ML-r²SCAN predicts that RhCuIn2 (space group Cmme) has an imaginary dielectric function ε2 (interband only) at 1 eV of 29.1.
ML-r²SCAN predicts that orthorhombic Ni2BaAsN (space group Cmcm) has an imaginary dielectric function ε2 (interband only) at 1 eV of 21.4.
ML-r²SCAN predicts that trigonal Ti4PNS2 (space group P-3m1) has an imaginary dielectric function ε2 (interband only) at 1 eV of 37.6.
ML-r²SCAN predicts that trigonal intermetallic Sr2La12Al7 (space group P-3) has an imaginary dielectric function ε2 (interband only) at 1 eV of 39.1.
ML-r²SCAN predicts that LaScIn (space group C2/m) has an imaginary dielectric function ε2 (interband only) at 1 eV of 35.4.
ML-r²SCAN gives orthorhombic intermetallic TiTaNi (space group Fmmm) an imaginary dielectric function ε2 (interband only) at 1 eV of 58.
ML-r²SCAN gives hexagonal Au6Re10Zn2Al2Ac (space group P63/mcm) an imaginary dielectric function ε2 (interband only) at 1 eV of 35.6.
ML-r²SCAN gives orthorhombic intermetallic ZrPt4Ir (space group Cmmm) an imaginary dielectric function ε2 (interband only) at 1 eV of 45.3.
ML-r²SCAN predicts that rhombohedral Co6Y2SiB (space group R-3m) has an imaginary dielectric function ε2 (interband only) at 1 eV of 43.4.
ML-r2SCAN+rVV10 gives orthorhombic silver nickel telluride AgNi2Te3 (space group Immm) an imaginary dielectric function ε2 (interband only) at 1 eV of 37.4.
ML-r²SCAN predicts that tetragonal intermetallic Nb10CoAg2Ir3 (space group P4/m) has an imaginary dielectric function ε2 (interband only) at 1 eV of 59.
ML-r²SCAN predicts that Co3Te2Se2 (space group C2/m) has an imaginary dielectric function ε2 (interband only) at 1 eV of 31.5.